Estimated by a model fitted to DFT

crystal; symmetry; system; theory; remark; result
cubic In2O3; -; Sn replacing an In atom beside substitutional Na on the In sublattice; ML-predicted HSE06; -; binding energy (positive if they attract) (between neutral defects) 2.4 eV
β-Si3N4; -; Sn_Si-H_i complex; estimated HSE06; -; fixed-charge binding energy for Sn_Si(0) + H_i(+1) → Sn_Si–H_i(+1) 0.1 eV
bixbyite Y2O3; -; complex of F replacing an O atom and Lu on the Y site; ML-HSE06; shallow levels aren't counted; 0/-1 level relative to the VBM 5.12 eV
zinc-blende GaSb; F-43m; substitutional W on the Ga sublattice beside Al substituting for Ga; ML-estimated HSE06; shallow levels aren't counted; CBM-referenced depth of ε(+1/0) 0.26 eV
beta-Ga2O3; C2/m; nearest-neighbour pair of substitutional B on the Ga site and substitutional N on the O site; surrogate HSE06; -; complex binding energy with E_F at the host's own trapped hole's level 1.88 eV
Hf0.5Zr0.5O2 in hafnia's polar orthorhombic form, with Hf and Zr in alternate (001) planes; -; first-neighbour pair formed by one K atom in an interstitial position and N on the O sublattice; estimated HSE06; -; energy gain upon N_O(+3) + K_i(+1) → N_O–K_i(+4) -0.26 eV
silicon; -; interstitial Na beside Sb replacing a Si atom; estimated HSE06; shallow levels aren't counted; thermodynamic +2/0 level above the valence band 0.98 eV
2H-tungsten diselenide; -; defect pair of interstitial Li and interstitial vanadium; ML-estimated HSE06 hybrid DFT; shallow levels aren't counted; transition level ε(+1/0) measured from the VBM 1.27 eV
2H-WS2; P63/mmc; Cd occupying one W site with Si on the W sublattice as its nearest neighbour; surrogate HSE06; -; fixed-charge binding energy for Cd_W(0) + Si_W(0) → Cd_W–Si_W(0) 0.77 eV
zinc-blende AlAs; -; Hf on Al's site next to La on Al's site; ML-HSE06; -; binding energy (positive if they attract) (Hf_Al(0) + La_Al(0) → Hf_Al–La_Al(0)) 0.08 eV
wurtzite ZnO; -; lithium atom at an interstitial site beside the zinc vacancy; ML-HSE06; shallow levels aren't counted; transition level for 0/-1 relative to the VBM 0.41 eV
SiC; -; O substituting Si and migrating via a Si vacancy carrying total charge +1, 3C; ML-HSE06; -; migration energy 7.51 eV
α-quartz SiO2; -; Y replacing a Si atom beside F on the O site; ML-HSE06; -; binding energy (positive if they attract) (F_O(+1) + Y_Si(-1) → F_O–Y_Si(0)) 2.81 eV
monoclinic ZrO2; P21/c; nearest-neighbour configuration of Cl at a site normally held by O and a single Nb atom replacing Zr; ML-estimated HSE06; -; binding energy for Cl_O(0) + Nb_Zr(-1) → Cl_O–Nb_Zr(-1) 0.57 eV
monoclinic HfO2; P21/c; nearest-neighbor pair of a K_i interstitial and substitutional Fe on the Hf sublattice; ML-predicted HSE06; shallow levels aren't counted; ε(+1/0) − E_V 0.82 eV
BAs; -; -1 state of the interstitial H atom, zinc-blende; ML-estimated r2SCAN; -; rate-limiting migration barrier 1.03 eV
wurtzite GaN; -; La occupying one Ga site in the first coordination shell of As at a site normally held by N; ML-estimated HSE06; -; binding energy (positive if they attract) (As_N(+1) + La_Ga(+1) + h⁺ → As_N–La_Ga(+3)) 0.44 eV
anatase (TiO2); -; Te occupying one O site directly beside a vacancy on the O sublattice; surrogate HSE06; -; charge-neutral pair binding energy 0.55 eV
2H-AlN; -; As_N-Ti_Al pair; ML-estimated HSE06; -; binding energy (positive if they attract) (between neutral defects) 0.49 eV
rhombohedral LaAlO3; R-3c; interstitial K atom paired with a vacant Al site at nearest-neighbour distance; ML-estimated HSE06; -; complex binding energy for total charge +1 1.56 eV
GaP; -; Se interstitial [-2], zinc-blende; ML-predicted r2SCAN; -; migration barrier 1.07 eV
crystalline InGaZnO4, with Ga and Zn ordered in rows; -; substitutional Ta on the Zn sublattice beside Fe in place of one In atom; ML-estimated HSE06; shallow levels aren't counted; transition level above valence band (+2/+1) 2.52 eV
zinc-blende SiGe; -; interstitial F next to interstitial N, an ordered alloy; ML-estimated HSE06; -; complex binding energy for total charge -2 0.15 eV
diamond; -; nearest-neighbour configuration of P substituting for C and the Cu interstitial; ML-predicted HSE06; shallow levels aren't counted; CBM-referenced depth of ε(0/-1) 0.15 eV